- C14H12FNO2 (Pc): ML-HSE06 estimated band gap 3.90 eV
- Ga2PdCaGe (Imm2): ML-HSE06 estimated band gap 0.00 eV
- P63/m Nb3Te4(10-10) on P21/c Ba2TiO4(10-1): ML-r2SCAN+rVV10 with HSE06 band edges (remark: this method failed a lab check) electron Schottky barrier 1.77 eV
- non-crystalline Si0.85Y0.15O1.45N0.32: ML-r2SCAN with HSE06's shift (remark: a learned potential made the glass; this method failed a lab check) estimated Eg (Tauc) 5.50 eV
- fcc Rh, isolated In impurity: ML-r2SCAN impurity solution energy relative to its pure element -0.41 eV
- TiO(20-1)/SrO2(001) interface: ML-r2SCAN+rVV10 with HSE06 band edges (remark: this method failed a lab check) electron Schottky barrier 2.74 eV
- ScCu3Ho2O6 (P6_3/mcm): ML-r2SCAN static k value 11.4
- ZrTiW (R32): ML-r2SCAN plasma frequency ωp 3.07 eV
- β-AlGaO3/β-(In0.125Ga0.875)2O3 heterojunction, (−201) orientation, at the in-plane lattice constant of β-AlGaO3: an ML model of a dielectric-dependent hybrid + SOC (remark: this method failed a lab check) valence band step from β-In0.25Ga1.75O3 to β-AlGaO3 -0.41 eV
- Ti25N26 (R-3m): ML-r2SCAN estimated band gap 0.00 eV
- monolayer ZrS2 in contact with Pd(110): ML-r2SCAN+rVV10 unrelaxed separation energy per unit area 1.80 J m-2
- non-crystalline Ta2O5-doped GeO2 (8.7 mol% Ta2O5): ML-r2SCAN (remark: a learned potential made the glass) ΔEf -2.26 eV/atom
- Bi2ScO4Cl (P4/mmm), evaluated at temperature T = 300 K: ML-r2SCAN lattice contribution to thermal conductivity in the isotopically pure limit 6.6 W/(m K)
- Pd6CuMg10 (Cm): ML-PBEsol + SOC electron-phonon resistivity at 300 K 8.7 μΩ·cm
- film of ZrNi2Ga on Ga2AsP(001): ML-r2SCAN with HSE06 band edges (remark: this method failed a lab check) electron Schottky barrier 0.91 eV
- WBa3O6 (Cc), (010)-oriented surface, from the bulk band edges: ML-r2SCAN ionization potential 4.19 eV
- CoRuMgHf (F-43m): ML-r2SCAN estimated band gap 0.00 eV
- WMn2CdO6 (P-1): ML-r2SCAN+U+rVV10 incompressibility 125 GPa
- TiMnF6 (R-3): ML-r2SCAN+U and HSE06 ε_inf 2.41
- Sn (I41/amd), dilute Sc solute: ML-r2SCAN impurity solution energy relative to its pure element -0.62 eV
- LaGaY (P63/mmc): ML-r2SCAN incompressibility 50.6 GPa
- MgNiAg3As4Pd3 (P6_3/mmc), (10-12)-oriented surface: ML-r2SCAN+rVV10 surface formation energy 0.92 J m-2
- Ba5MgScNbO10 (Fm-3m): ML-r2SCAN modulus of rigidity (G) 60 GPa
- Pt(111) on LiYF4(112) (scheelite structure): ML-r2SCAN+rVV10 with HSE06 band edges electron Schottky barrier 5.24 eV